Estimates, from a fitted model

Columns: ML-estimated Debye temperature [kelvin]; ML-estimated volume per atom [Å³ per atom]; ML-estimated Youngs modulus [GPa]; ML-estimated thermal conductivity [W m⁻¹ K⁻¹]
CrAs2 | 431 16.08 200 6.4
ZrSe1.94S0.06 | 219 25.0 57 5.1
cubic Cr0.96Ru0.04 (No. 223) | 590 12.03 280 22.4
RuNiPO | 338 11.99 170 12.5
GaPt2Sm | 228 19.00 120 19.4
Mn0.1571Co0.0846Fe0.725Ga0.3333 | 377 12.50 170 9.7
Os4ZrGe12 | 365 16.21 210 5.5
Zr4Ru2O | 262 16.90 150 3.43